Neural-network predictions for known or invented materials.

Crystal	Space group	Functional	Remark	Result
Hg$_{x}$Zn$_{1-x}$Te (x = 0.625)/CdS$_{1-x}$Te$_{x}$ (x = 0.625) interface, strained to InAs$_{0.4375}$Sb$_{0.5625}$ (001)	-	ML-HSE06 with spin–orbit coupling	this method failed a lab check	valence band step from CdS$_{0.375}$Te$_{0.625}$ to Hg$_{0.625}$Zn$_{0.375}$Te 0.5 eV
Cs$_{2}$Se$_{2}$O$_{7}$	C2/c	ML-DFT-r2SCAN	-	formation energy -1.2 eV atom⁻¹